Estimates for ideal, clean interfaces

At the estimated r²SCAN+rVV10 level, Co2FeAl(110) (Fm-3m) deposited on NaInSe2(01-12) (R-3m) (remark: this method failed a lab check: work of separation) shows a work of separation per unit area of 1.48 J/m².
At the estimated r²SCAN+rVV10 level, Ba3Nb2O8(01-12) (R-3m) deposited on AlInAs2(112) (P-4m2) [zincblende (110)] shows a work of separation per unit area of 1.18 J/m².
At the estimated r²SCAN+rVV10 level, a Ta(110) coating on FeB-structured HfSi(210) (remark: this method has passed no lab check, and failed one on pairs that react) shows an interface separation energy of 4 J/m².
According to estimated r²SCAN+rVV10, P63/mmc Nb2AlC(0001) on P4/nmm ZrSiSe(001) has a work of separation per unit area of 2.74 J/m².
According to estimated r²SCAN+rVV10, Sr2SnS4(100) (Ama2) deposited on InNbO4(010) (P2/c) has a work of separation per unit area of 0.59 J/m².
At the estimated r²SCAN+rVV10 level, Pm-3m ZrIr3(100) on Im-3m Fe(110) shows a work of separation per unit area of 5.05 J/m².
According to estimated r²SCAN+rVV10, P-3m1 TiSe2(0001) on F-43m GaN(111)A (remark: this method failed a lab check: work of separation) has a work of separation per unit area of 1.56 J/m².
According to estimated r²SCAN+rVV10, Cmcm Zr3AlN(001) on P-3m1 Sc2C(0001) has a work of separation per unit area of 2.6 J/m².